Machine-learning estimates, not calculations

SiC (space group F-43m), Bi_C with a neighbouring V_C with charge -1, 3C by ML-r2SCAN → kinetic barrier to long-range diffusion 5.78 eV